Surrogate-model predictions for real and hypothetical materials (not calculations)

an ML model of an optimally tuned hybrid with spin-orbit coupling run on Si2SeTe3 in P42/nmc finished: predicted band gap = 1.34 eV
ML-HSE06 run on orthorhombic GaRuO4 in Pnc2 finished: predicted band gap = 1.71 eV
an ML model of an optimally tuned hybrid run on orthorhombic ScGa2N3 in Pmn2_1 finished: predicted band gap = 3.59 eV
ML-DD-r2SCANH with spin-orbit coupling run on triclinic BaCa2Al2In4As6 in P-1 finished: predicted band gap = 0.95 eV